ML-r2SCAN predicts that C3 Sc1 Ti1 W2 (space group I4mm, tetragonal) has a shear modulus of 158 GPa.

ML-PBEsol gives Sc4Si2C (space group I4/mmm) a shear modulus of 64 GPa.

ML-r2SCAN gives Al1 O6 Sr3 Tl1 (space group R-3c, rhombohedral) a predicted energy gap of 2.43 eV.

ML-r2SCAN predicts that La2 Nb1 O10 Rb1 Ti2 (space group P4mm, tetragonal) has a CBM effective mass of 0.73 m_e.

ML-HSE06 + spin-orbit coupling predicts that GaAs0.1875Sb0.8125/AlAs on GaAs(001) (remark: this method failed a lab check) has a valence band offset ΔE_v (positive if lower in AlAs) of 1.60 eV.

ML-r²SCAN with HSE06's shift gives amorphous silicon-selenium (14 at.% Si and 86 at.% Se) (remark: a learned potential made the glass; this method failed a lab check) a predicted Tauc-plot optical bandgap of 1.63 eV.

ML-r²SCAN with hybrid band edges predicts that a film of a-Ca0.6Hf0.4O1.4 on GaN (remark: a learned potential made the glass; this method failed a lab check) has a conduction band offset ΔE_c (positive if lower in GaN) of 1.63 eV.

ML-r²SCAN+rVV10 predicts that ML arsenene in contact with Sn(100) has an unrelaxed separation energy per unit area of 0.40 J/m2.